Q: What does ML-r2SCAN give for DyNiZn in P-62m?
A: The mean imaginary dielectric constant ε₂ due to interband transitions at wavelengths of 800 to 2500 nm is 46.2.

Q: What does ML-r2SCAN give for Sr₄Al₄Te₄Pd₃Pt in Amm2?
A: The mean imaginary dielectric constant ε₂ due to interband transitions at wavelengths of 800 to 2500 nm is 12.1.

Task: estimate the ML-r2SCAN result for MgNi₂Sr₂ in Immm.
Answer: mean imaginary dielectric constant ε₂ due to interband transitions at wavelengths of 800 to 2500 nm 26.5

Q: What does ML-r2SCAN give for SnBa₃Zn₂ in Cmcm?
A: The mean imaginary dielectric constant ε₂ due to interband transitions at wavelengths of 800 to 2500 nm is 22.6.

Q: What does ML-r2SCAN give for Zn₃In₂Mo₁₀As₁₂Pd in P6₃mc?
A: The mean imaginary dielectric constant ε₂ due to interband transitions at wavelengths of 800 to 2500 nm is 23.6.

Task: estimate the ML-r2SCAN result for Mg₃CuLa₂ in Pmm2.
Answer: mean imaginary dielectric constant ε₂ due to interband transitions at wavelengths of 800 to 2500 nm 46.7

Task: estimate the ML-r2SCAN result for Sc₄SeS₃ in Pm3̄m.
Answer: mean imaginary dielectric constant ε₂ due to interband transitions at wavelengths of 800 to 2500 nm 2.5

Task: estimate the ML-r2SCAN result for Ga₂NiNb₃N in Fd3̄m.
Answer: mean imaginary dielectric constant ε₂ due to interband transitions at wavelengths of 800 to 2500 nm 42.4

Q: What does ML-r2SCAN give for Ba₆La₂Ge₃ in P6̄2m?
A: The mean imaginary dielectric constant ε₂ due to interband transitions at wavelengths of 800 to 2500 nm is 16.3.

Q: What does ML-r2SCAN give for PtTi₄Ge in P4/mmm?
A: The mean imaginary dielectric constant ε₂ due to interband transitions at wavelengths of 800 to 2500 nm is 40.4.

Task: estimate the ML-r2SCAN result for AuGa₇Zn₃Hf₂Ca₂ in P4̄m2.
Answer: mean imaginary dielectric constant ε₂ due to interband transitions at wavelengths of 800 to 2500 nm 37.8

Task: estimate the ML-r2SCAN+rVV10 result for Y6SnGe2S3 in C2/m.
Answer: mean imaginary dielectric constant ε₂ due to interband transitions at wavelengths of 800 to 2500 nm 15.5

Task: estimate the ML-r2SCAN result for Cu₃KO₄ in Cmmm.
Answer: mean imaginary dielectric constant ε₂ due to interband transitions at wavelengths of 800 to 2500 nm 3.3

Task: estimate the ML-r2SCAN+rVV10 result for AuGaN₂ in Amm2.
Answer: mean imaginary dielectric constant ε₂ due to interband transitions at wavelengths of 800 to 2500 nm 4.9

Task: estimate the ML-r2SCAN result for Ti₂Pd₂La in P4/nmm.
Answer: mean imaginary dielectric constant ε₂ due to interband transitions at wavelengths of 800 to 2500 nm 41.0

Q: What does ML-r2SCAN give for Pt₄Zn₄La₃ in Immm?
A: The mean imaginary dielectric constant ε₂ due to interband transitions at wavelengths of 800 to 2500 nm is 43.1.